Estimates for ideal, clean interfaces

At the ML-r2SCAN+rVV10 level, I4/mmm TiAl3(001) on Fm-3m Pd(111) shows an interfacial work of separation of 4.93 J/m^2.
According to ML-r2SCAN+rVV10, the Sr(10-11) [P6_3/mmc]/TaP(001) [I4_1md] interface has an interfacial work of separation of 2.13 J/m^2.
According to ML-r2SCAN+rVV10, the Pd(100) [Fm-3m]/Cu(111) [Fm-3m] interface has an interfacial work of separation of 3.62 J/m^2.
According to ML-r2SCAN+rVV10, the Fe(110) [Im-3m]/InBO3(10-14) [R-3c] interface (remark: this method failed a lab check: work of separation) has an interfacial work of separation of 1.61 J/m^2.
At the ML-r2SCAN+rVV10 level, the TaNi3(010) [Pmmn]/LaNi2(111) [Fd-3m] interface shows an interfacial work of separation of 3.89 J/m^2.
According to ML-r2SCAN+rVV10, the NdGa2(10-11) [P6/mmm]/W(110) [Im-3m] interface has an interfacial work of separation of 3.5 J/m^2.
At the ML-r2SCAN+rVV10 level, the BaBr2(001) [Pnma]/Rb2Se(111) [Fm-3m] interface shows an interfacial work of separation of 0.35 J/m^2.
According to ML-r2SCAN+rVV10, Pm-3n V3Ge(111) on C2/m Sr2Ru3O10(100) has an interfacial work of separation of 3.91 J/m^2.
According to ML-r2SCAN+rVV10, Pm-3m LaSn3(111) on Fm-3m Fe3Al(111) has an interfacial work of separation of 2.48 J/m^2.
According to ML-r2SCAN+rVV10, C2/m NbTe2(20-1) on Pm-3m ScPt3(111) has an interfacial work of separation of 1.59 J/m^2.
At the ML-r2SCAN+rVV10 level, the Hf2Ge(112) [I4/mcm]/Ir(111) [Fm-3m] interface shows an interfacial work of separation of 4.85 J/m^2.
According to ML-r2SCAN+rVV10, the ZnS(0001)A [P6_3mc]/NaYS2(0001) [R-3m] interface has an interfacial work of separation of 0.27 J/m^2.
At the ML-r2SCAN+rVV10 level, Pm-3m HoTl(111) on Pm-3m PdCu3(110) shows an interfacial work of separation of 3.07 J/m^2.
According to ML-r2SCAN+rVV10, the TiAl(110) [P4/mmm]/YSi2(001) [I4_1/amd] interface has an interfacial work of separation of 3.65 J/m^2.
At the ML-r2SCAN+rVV10 level, P6/mmm NbAu2(11-20) on P63/mmc RhTe(10-10) shows an interfacial work of separation of 2.22 J/m^2.
At the ML-r2SCAN+rVV10 level, Pm-3m KMgF3(100) on Pm-3m Rb3AuO(100) shows an interfacial work of separation of 0.34 J/m^2.